However they are worded, all statements below give machine-learned estimates of the named method's results, not calculations or measurements. Some random noise has been added.

Here the association energy (energy released on pairing, with all species neutral) for Cu at an interstitial site immediately neighbouring Nb on the Zn sublattice in wurtzite ZnO is given by surrogate HSE06 as about 0.38 eV.
If you need the complex binding energy (sum of the two neutral formation energies minus that of the neutral pair) for a pair of adjacent defects in θ-Al2O3 comprising Sc occupying one Al site and one Nb atom in place of a host Al atom, surrogate HSE06 gives 0.8 eV.
For O on the Se sublattice with an adsorbed O atom as its nearest neighbour in monolayer MoSe2, the pair binding energy (neutral charge states, negative if unbound) at the surrogate HSE06 level of theory is 0.22 eV.
Evaluating the defect binding energy (pair and separate parts all uncharged, positive means bound) for the Al adatom immediately neighbouring one N atom adsorbed on the sheet in monolayer MoS2 with surrogate HSE06 gives 2.0 eV.
For a single Ti atom replacing Zn adjacent to the Pt_Zn substitutional defect in ZnTe (F-43m), the neutral-state binding energy at the surrogate HSE06 level of theory is 1.26 eV.
In the surrogate HSE06 description of tetragonal SrTiO3 with an extra vanadium atom between lattice sites sitting right next to a single Ba atom replacing Ti, the defect binding energy (pair and separate parts all uncharged, positive means bound) is 5.24 eV.
For a system consisting of Cl substituting for O adjacent to the Cl_O substitutional defect in TiO2 (P42/mnm), the surrogate HSE06 binding energy (energy released when two neutral defects form a neutral pair) is about 0.02 eV.
Checked the surrogate HSE06 pairing energy (isolated neutral defects minus neutral pair, positive if bound) for Se substituting for S and an adsorbed Ti atom side by side in monolayer MoS2 and got 1.10 eV.
What does surrogate HSE06 give for the binding energy (energy released when two neutral defects form a neutral pair) of a vacancy on the Cu sublattice and the Pt-on-Cu substitution side by side in cuprite Cu2O? 1.5 eV.
If surrogate HSE06 is used for Sb at a site normally held by S in the first coordination shell of an adsorbed Ni atom in monolayer WS2, the resulting neutral-pair binding energy is 1.4 eV.
Surrogate HSE06 | the 1NN complex of Si on the S sublattice with Sb occupying one S site in monolayer MoS2 (remark: all defects neutral) | binding energy | 0.81 eV
The surrogate HSE06 number for the pairing energy (isolated neutral defects minus neutral pair, positive if bound) of one Al atom adsorbed on the sheet and an extra Ta atom on the monolayer side by side in monolayer MoS2 is 2.10 eV.
Density functional theory with surrogate HSE06 puts the pair dissociation energy (energy needed to split the neutral pair into isolated neutral defects) for the Li_Hf substitutional defect and a single O vacancy side by side in monoclinic HfO2 at 6.9 eV.
According to surrogate HSE06, the neutral-pair binding energy (positive when the pair is more stable than its separate neutral parts) for one Ba atom in place of a host Ti atom and the Mo_i defect side by side in SrTiO3 equals 4.2 eV.
The surrogate HSE06 data give the pair dissociation energy (energy needed to split the neutral pair into isolated neutral defects) for one Co atom in place of a host Ga atom as a nearest neighbour of Ta at a site normally held by In in InGaAs2 (P-4m2) as 0.4 eV.
Within the surrogate HSE06 approximation, the pairing energy (isolated neutral defects minus neutral pair, positive if bound) for Ca at a site normally held by W paired with La occupying one W site at nearest-neighbour distance in WSe2 (P63/mmc) takes the value 0.4 eV.
